Estimates for ideal, clean interfaces

hexagonal ScB2(11-20) on an orthorhombic PdGe(101) substrate
functional: surrogate r2SCAN+rVV10
interfacial work of separation: 3.07 J/m²

rhombohedral NaHoS2(10-14) on a cubic AgI(110) substrate
functional: surrogate r2SCAN+rVV10
interfacial work of separation: 0.42 J/m²

Sb(0001) on N-ended TaN(10−12) (tungsten carbide structure)
functional: surrogate r2SCAN+rVV10
remark: this method has passed no lab check, and failed one on pairs that react
interfacial work of separation: 0.53 J/m²

cubic Rb2Se(110) on a trigonal Si3N4(10-10) substrate
functional: surrogate r2SCAN+rVV10
interfacial work of separation: 1.93 J/m²

Pnma Ni2Si(100) on Cmcm Fe3Al2Si4(001)
functional: surrogate r2SCAN+rVV10
interfacial work of separation: 4.29 J/m²

tetragonal Ta2Ni(110) on a monoclinic As2Se3(010) substrate
functional: surrogate r2SCAN+rVV10
remark: this method failed a lab check: work of separation
interfacial work of separation: 3.16 J/m²

P21/c Pd7Se2(10-1) on P4/nmm Ta2Se(001)
functional: surrogate r2SCAN+rVV10
interfacial work of separation: 1.04 J/m²

rutile-type RuO2(100) covered by RuAl(110)
functional: surrogate r2SCAN+rVV10
remark: this method has passed no lab check, and failed one on pairs that react
interfacial work of separation: 3.07 J/m²

cubic Ni(111) on an orthorhombic CuSe2(101) substrate
functional: surrogate r2SCAN+rVV10
interfacial work of separation: 2.37 J/m²

cubic BaSnO3(100) on a tetragonal Rb2HgO2(001) substrate
functional: surrogate r2SCAN+rVV10
interfacial work of separation: 1.67 J/m²

orthorhombic ScGe(001) on a cubic TbAs(100) substrate
functional: surrogate r2SCAN+rVV10
interfacial work of separation: 1.23 J/m²

P-31m CaSb2O6(10-11) on Fm-3m SrF2(111)
functional: surrogate r2SCAN+rVV10
interfacial work of separation: 1 J/m²